Task: estimate the ML-r²SCAN result for Mg7B (C2/m) (remark: without LO-TO splitting).
Answer: top optical phonon 543 cm⁻¹

Q: What does ML-r2SCAN+rVV10 give for Ag2SiTe3 (Cmc2_1, no. 36) (remark: without LO-TO splitting)?
A: The top optical phonon is 370 cm⁻¹.

Q: What does ML-HSE06 give for CdMg4Sr3O8 (P1, no. 1) (remark: without LO-TO splitting)?
A: The top optical phonon is 643 cm⁻¹.

Task: estimate the ML-r²SCAN result for MgCdNi2O4 (I-42m) (remark: without LO-TO splitting).
Answer: top optical phonon 582 cm⁻¹